Estimated by a model fitted to DFT

- Ni3Se2(10-11) [R32]/NbO(100) [Pm-3m] stack: ML-predicted r2SCAN+rVV10 work of separation 2.79 J m⁻²
- I41/amd Mo2N(001) on P4/mmm BaNb4O6(001): ML-predicted r2SCAN+rVV10 work of separation 3.02 J m⁻²